Output of a DFT surrogate for possibly hypothetical materials (not calculations).

compound  functional  specific mass [g/cm³]
amorphous Si57Y34Ti9 oxynitride with 10% N  an ML model of a learned potential  3.50